* a-SiO2/(Sn,Sr)Ox/a-HfO2 (Sn:Sr = 50:50 in the interlayer): ML-r2SCAN (remark: a learned potential made the glass; this method failed a lab check; the HfO2 is largely crystalline) threshold shift -0.634 V